Calculated results with some random noise added

crystal  symmetry  system  method  remark  result
monoclinic Ga₂O₃  -  (Sn_Ga + Li_Ga) complex  approximate HSE06  -  binding energy (positive if they attract) (Li_Ga(-2) + Sn_Ga(+1) → Li_Ga–Sn_Ga(-1)) 1.02 eV
hafnium zirconium oxide (HfZrO₄)  Pc  (Sr_Hf + Si_Hf) complex, an ordered alloy  approximate HSE06  the host may rearrange around Si_Hf–Sr_Hf(0)  binding energy (positive if they attract) (between neutral defects) 1.42 eV
Si  -  (C_Si + Bi_Si) complex  approximate HSE06  -  binding energy (positive if they attract) (Bi_Si(0) + C_Si(0) → Bi_Si–C_Si(0)) 0.13 eV
α-quartz O₂Si  P3₂21  (C_Si + C_O) complex  approximate HSE06  C_O–C_Si(-2) has rearranged away from the named sites; some electrons of C_Si(-2) may be the host's own; the host may rearrange around C_Si(-2)  binding energy (positive if they attract) (Fermi level at the conduction band's bottom) 0.83 eV
rutile GeO₂  -  (Hᵢ + Ga_Ge) complex  approximate HSE06  -  binding energy (positive if they attract) (Fermi level at the conduction band's bottom) 0.55 eV
indium phosphide (InP)  -  (v_P + Sn_In) complex  approximate HSE06  -  binding energy (positive if they attract) (Sn_In(+1) + v_P(+1) → Sn_In–v_P(+2)) 0.74 eV
monoclinic HfO₂  -  (C_O + C_O) complex  approximate HSE06  a level of C_O–C_O may be missing  binding energy (positive if they attract) (C_O(0) + C_O(+1) → C_O–C_O(+1)) 5.58 eV
monoclinic O₂Zr  -  (Oᵢ + Hᵢ) complex  approximate HSE06  -  binding energy (positive if they attract) (H_i(+1) + O_i(-2) → H_i–O_i(-1)) 0.91 eV
bixbyite In₂O₃  Ia-3  (Oᵢ + Oᵢ) complex  approximate HSE06  -  binding energy (positive if they attract) (Fermi level at the conduction band's bottom) -0.34 eV
4H-CSi  P6₃mc  (P_C + P_C) complex  approximate HSE06  -  binding energy (positive if they attract) (between neutral defects) -0.34 eV
theta-Al₂O₃  -  (Hᵢ + F_O) complex  approximate HSE06  -  binding energy (positive if they attract) (F_O(+1) + H_i(+1) → F_O–H_i(+2)) -0.31 eV
wurtzite GaN  P63mc  Mg on Ga's site next to interstitial Li  approximate HSE06  -  binding energy (positive if they attract) (Fermi level at the valence band's top) 0.39 eV